These calculated values have been blurred a little, so none is exact.

In the case of the In₀.₂₅Al₀.₅₆₂₅Ga₀.₁₈₇₅N/GaN heterojunction, (0001) orientation, at the in-plane lattice constant of GaN (remark: this method failed a lab check: barrier for holes), the valence band offset (first layer relative to the second layer) from approximate HSE06 + spin-orbit coupling is -0.13 eV.
Going by approximate r2SCAN, the lowest calculated energy vs. the NN pair (charge 0, separation 4.67 Å) for a complex of aluminum at the tin position and fluorine at the oxygen position (AlSn–FO) in tetragonal rutile stannic oxide should be 0.43 eV.
Note that the approximate r2SCAN change in band lineup (Si minus Si₀.₇₅Ge₀.₂₅) for the Si/Si₀.₇₅Ge₀.₂₅(001) heterojunction with O incorporated interstitially at the interface (incorporated dose: 1.66x10^14 at/cm2) (remark: the alloy is an ordered stand-in; a nearly equal site gives another shift) is about -0.08 eV.
Our approximate HSE06 estimate of the binding energy of the complex (neutral defects, isolated defects minus complex) for a complex of beryllium at the gallium position and interstitial hydrogen (Be_Ga–Hᵢ) in wurtzite gallium(III) nitride is about 4.45 eV.
Result for the InP/In₀.₅Ga₀.₅As₀.₉₃₇₅P₀.₀₆₂₅ heterojunction, (001) orientation, at the in-plane lattice constant of InP, approximate HSE06 + spin-orbit coupling level, valence band offset (first layer relative to the second layer): about -0.51 eV.
For the conduction band offset (film relative to the substrate) of KSnAs(101̄0) on top of Ca₄As₂O(101), approximate r2SCAN+rVV10 with HSE06 band edges yields -0.14 eV.
